Properties predicted by machine learning for possibly hypothetical materials.

Compound	Symmetry	Functional	Imaginary part of the dielectric function at 633 nm
cubic V3Co5	Im-3m	ML-r²SCAN	30.8
orthorhombic Mg3PdCu	Cmcm	ML-r²SCAN	12.1
hexagonal La3Rh2PdTl3	P-62m	ML-r²SCAN	20.5
monoclinic Zn3Cu6Ni2Ag12Pt	C2/m	ML-r²SCAN	11.9
Eu2PtCuP2	P-6m2	ML-r²SCAN	9.7
orthorhombic V3TeRh9	Imma	ML-r²SCAN	49.0
trigonal Y4Sc2Zn3Co3Si6Pt12	P-3m1	ML-r²SCAN	17.7
orthorhombic Pt2In	Pnma	ML-r²SCAN	21.7
rhombohedral Sr2Ni3IrMn4	R3m	ML-r²SCAN	17.7
LaMnV2InSi	P3m1	ML-r²SCAN	21.4
tetragonal Hf4MnZn3	P4/mmm	ML-r²SCAN	25.2
hexagonal Cr2Ga3FeCo3Ge3	P-62m	ML-r²SCAN	17.8
Zr12Mn5Fe5Pt2	P-3m1	ML-r²SCAN	20.3
rhombohedral SnHfAs2	R-3m	ML-r²SCAN	27.0
orthorhombic Sc2HfRh3	Cmmm	ML-r²SCAN	11.1
Ni4AgZn5	P2/m	ML-r²SCAN	12.8